Estimates, from a fitted model

For each compound: ML-estimated fundamental gap [eV]; ML-estimated bulk modulus B [GPa]
HoRbZnSe3: 2.51, 29.2
Al1.92Ga0.08Ag2Te3Se: 2.18, 46.3
CsK1.64Rb0.36Sb: 1.10, 15.1
Ti0.1Zr0.9Ca2O5: 4.44, 122
SnSb0.11Bi1.89Te4: 0.21, 33.8
Sc6CeHgS12: 1.48, 78
HfPb2O4: 2.92, 55
RbGd0.85Sb0.15S2: 2.94, 41.5